Estimates, from a fitted model

For each compound: ML-estimated formation energy [eV atom⁻¹]; ML-estimated atomic volume Ω [Å³]; ML-estimated thermal conductivity κ [W/(m K)]; ML-estimated bulk modulus [GPa]
RbHRhF5: -2.16 14.10 1.16 24.8
PdPb: -0.36 20.9 31.6 86
Eu3Ge4: -0.76 25.1 2.83 53
PrMn13: -0.04 13.89 3.93 110
Mg2C: -0.06 13.51 20.3 98
La3Mn: -0.05 31.1 3.97 30.7
Cd2Sn: -0.01 25.5 37.8 45.9
BIO: -1.44 24.8 4.58 12.9
YbCd2: -0.35 25.6 30.4 48.3
LaCr2: 0.15 19.84 5.3 68
TiInPt2: -0.69 16.41 8.3 178
Mo0.46Pt1.54: -0.22 14.91 26.8 268
Hf2Mg6Co4Si7: -0.48 15.40 10.4 111
La0.3Sm0.7CoO2.992: -2.59 10.90 3.41 174
AgPrP4O12: -2.54 13.43 1.38 63
LuO2: -3.35 12.09 6.8 185
SbBrO (space group P2_1/c, No. 14): -1.13 23.0 1.48 23.2
InCo2Rh: -0.12 13.91 35.6 172
Sr2GeO4: -2.86 15.02 2.61 88
V5Sn: -0.12 14.63 5.3 159
Dy2SnPd4Ti: -0.86 18.43 8.7 115
Co2ZnGeSe4: -0.43 20.8 2.78 53
K(CuS)2: -0.69 19.39 5.2 46.4
PCl: -0.51 26.4 2.75 9.0
AgCl0.2F0.8: -0.99 16.25 0.84 61
NaK2LaCl6: -2.43 30.0 0.95 19.0
Eu0.1La0.9CoO2.992: -2.58 11.17 4.28 153
Y6MgSi5: -0.82 22.5 8.2 79
Mn2Bi2O7 (space group Fd-3m, No. 227): -1.61 11.78 2.50 162
Ba2SrSc2O6 (space group I4/mmm, No. 139): -3.45 16.04 2.03 104
TbBrO: -3.27 20.0 3.14 47.8
Na4N23: 0.30 13.60 2.88 19.2